Estimates from a network trained on simulations for possibly hypothetical materials (not first-principles results)

ML-r²SCAN with HSE06's shift predicts that amorphous Ti47Cu34W11In8 oxide (remark: a learned potential made the glass; this method failed a lab check) has a predicted optical band gap (Tauc) of 3.77 eV.
ML-DFT-r2SCAN gives Zr2Fe2GeV [Pmc21, #26] an elastic shear modulus of 71 GPa.